Estimated by a model fitted to DFT

1. Fm-3m ThN(100) on Pm-3m TlCl(110): ML-predicted r2SCAN+rVV10 (remark: this method failed a lab check: work of separation) ideal work of separation 1.14 J m-2
2. P42/mnm RuO2(100) on I4/mcm Ta2Ni(110): ML-predicted r2SCAN+rVV10 ideal work of separation 5.52 J m-2
3. RbSmO$_2$(10$\bar{1}$4) (R$\bar{3}$m) covered by Mg$_2$NF(100) (I4$_1$/amd): ML-predicted r2SCAN+rVV10 ideal work of separation 0.95 J m-2
4. CaZnF$_4$(001) (I4$_1$/a) covered by Ti$_2$AlC(0001) (P6$_3$/mmc): ML-predicted r2SCAN+rVV10 (remark: this method failed a lab check: work of separation) ideal work of separation 2.58 J m-2
5. Hf(0001) (P6$_3$/mmc) covered by Tm(10$\bar{1}$1) (P6$_3$/mmc): ML-predicted r2SCAN+rVV10 ideal work of separation 2.89 J m-2
6. Mg(10$\bar{1}$1) (P6$_3$/mmc) covered by Ta$_3$B$_2$(100) (P4/mbm): ML-predicted r2SCAN+rVV10 ideal work of separation 2.63 J m-2
7. LaRu$_2$(100) (Fd$\bar{3}$m) covered by CuTe(001) (Pmmn): ML-predicted r2SCAN+rVV10 ideal work of separation 1.55 J m-2
8. Rh(111) on a rhombohedral MoB2-structured MoB$_2$(10$\bar{1}$4) substrate: ML-predicted r2SCAN+rVV10 (remark: this method has passed no lab check, and failed one on pairs that react) ideal work of separation 4.34 J m-2
9. Fe$_2$O$_3$(01$\bar{1}$2) (R$\bar{3}$c) covered by Pd$_4$Se(001) (P$\bar{4}$2$_1$c): ML-predicted r2SCAN+rVV10 (remark: this method failed a lab check: work of separation) ideal work of separation 1.92 J m-2
10. Ir$_4$Si$_5$(001) (P2$_1$/m) covered by LaPd$_3$(100) (Pm$\bar{3}$m): ML-predicted r2SCAN+rVV10 ideal work of separation 4.06 J m-2
11. Ir(111) on a SiO$_2$(101) (α-cristobalite type) substrate: ML-predicted r2SCAN+rVV10 (remark: this method failed a lab check: a work of adhesion's change between two substrates) ideal work of separation 0.42 J m-2
12. Pr$_2$O$_2$Se(01$\bar{1}$1) (P$\bar{3}$m1) covered by YSi$_2$(101) (I4$_1$/amd): ML-predicted r2SCAN+rVV10 (remark: this method failed a lab check: work of separation) ideal work of separation 1.34 J m-2